According to ML-r2SCAN+rVV10, the Ca3GeO(001)/SrF2(110) interface, fit 2 (remark: this method failed a lab check) has an interface separation energy of 0.89 J/m². According to ML-r2SCAN+rVV10, the TaMoN(001)/SrN2O6(110) interface (remark: this method failed a lab check) has an interface separation energy of 1.19 J/m². According to ML-r2SCAN+rVV10, the Pt(100)/Ca(100) interface, fit 3 (remark: this method failed a lab check) has an interface separation energy of 3.78 J/m². At the ML-r2SCAN+rVV10 level, the cubic ZrO2(111)/La2SiO5(100) interface (remark: this method failed a lab check) shows an interface separation energy of 1.04 J/m². At the ML-r2SCAN+rVV10 level, Pm-3m Ca3BiN(110) on Cmcm Sr3Sn2O7(100) (remark: this method failed a lab check) shows an interface separation energy of 0.97 J/m². At the ML-r2SCAN+rVV10 level, the BaBr2(100)/Rb2SnCl6(100) interface (remark: this method failed a lab check) shows an interface separation energy of 0.24 J/m². At the ML-r2SCAN+rVV10 level, the MnPt(001)/SrTiO3(100) interface, fit 2 (remark: this method failed a lab check) shows an interface separation energy of 2.24 J/m². At the ML-r2SCAN+rVV10 level, P63/mmc Mo2GaC(0001) on P63/mcm Zr5Si3(10-10) (remark: this method failed a lab check) shows an interface separation energy of 4.78 J/m². At the ML-r2SCAN+rVV10 level, Cmmm Ta5B6(111) on Fdd2 Sr3P4(100), fit 2 (remark: this method failed a lab check) shows an interface separation energy of 2.10 J/m². At the ML-r2SCAN+rVV10 level, the MgGeAs2(110)/Bi2Al4O9(001) interface, fit 3 (remark: this method failed a lab check) shows an interface separation energy of 0.81 J/m². According to ML-r2SCAN+rVV10, the K2PdCl4(100)/tetragonal BaTiO3(100) interface (remark: this method failed a lab check) has an interface separation energy of 0.44 J/m². According to ML-r2SCAN+rVV10, P2/c InNbO4(110) on Cmcm KCuO2(010) (remark: this method failed a lab check) has an interface separation energy of 0.56 J/m².